Estimates for ideal, clean interfaces

a WC(11-20)/Ge(110) stack was studied in surrogate r2SCAN+rVV10 (remark: this method failed a lab check: work of separation), where its ideal work of separation (W_sep) equals 3.09 J m-2. Pnnm PtGe2(110) on F-43m ZnTe(111)B was studied in surrogate r2SCAN+rVV10 (remark: this method failed a lab check: work of separation), where its ideal work of separation (W_sep) equals 0.72 J m-2. Within surrogate r2SCAN+rVV10, a Ni2Si(001)/trigonal SiO2(10-10) stack (remark: this method failed a lab check: work of separation) is found to have an ideal work of separation (W_sep) of 2.6 J m-2. a film of TiAl(101) on Na2O(111) was studied in surrogate r2SCAN+rVV10 (remark: this method failed a lab check: a work of adhesion's change between two substrates), where its separation work equals 0.5 J m-2. Within surrogate r2SCAN+rVV10, a NdZn(100)/MoP(10-10) stack is found to have an ideal work of separation (W_sep) of 2.93 J m-2. an YPO4(100)/TaVO5(010) stack was studied in surrogate r2SCAN+rVV10, where its ideal work of separation (W_sep) equals 0.94 J m-2. Within surrogate r2SCAN+rVV10, a Mg2NF(001)/BaSnO3(100) stack is found to have an ideal work of separation (W_sep) of 3.15 J m-2. P-3m1 Ge2Sb2Te5(0001) on P2/c ScTaO4(010) was studied in surrogate r2SCAN+rVV10, where its ideal work of separation (W_sep) equals 0.33 J m-2. Fm-3m Fe3Si(100) on Fm-3m Na2O(110) was studied in surrogate r2SCAN+rVV10 (remark: this method failed a lab check: work of separation), where its ideal work of separation (W_sep) equals 1.91 J m-2. a FeAl3Si2(110)/TaSi2(0001) stack was studied in surrogate r2SCAN+rVV10, where its ideal work of separation (W_sep) equals 3.16 J m-2. Within surrogate r2SCAN+rVV10, P6/mmm NbB2(11-20) on Fm-3m NbN(100) is found to have an ideal work of separation (W_sep) of 2.63 J m-2. an AuSn(0001)/MnBi(10-10) stack was studied in surrogate r2SCAN+rVV10, where its ideal work of separation (W_sep) equals 1.55 J m-2.